Surrogate-model predictions

Within estimated HSE06, a Ca_Al substitution next to an O atom at an interstitial site in α-Al2O3 is found to have a fixed-charge binding energy (q = 0) of 1.32 eV.

A complex of Ca substituting for Hf and In substituting for Zr at nearest-neighbour separation in Hf0.5Zr0.5O2 in hafnia's polar orthorhombic form, with Hf and Zr in alternate (001) planes was studied in surrogate HSE06, where its binding energy of the complex formed via Ca_Hf(-2) + In_Zr(-1) → Ca_Hf–In_Zr(-3) equals -0.25 eV.

Substitutional lanthanum on the tin sublattice paired with niobium at a tin site in rutile SnO2 (P42/mnm) was studied in ML-predicted HSE06, where its binding energy of the pair in charge state +2 equals 0.19 eV.

A complex of B replacing a Mg atom and interstitial C in rock-salt MgO was studied in ML-HSE06, where its reaction energy gain for B_Mg(+1) + C_i(+1) → B_Mg–C_i(+2) equals 2.52 eV.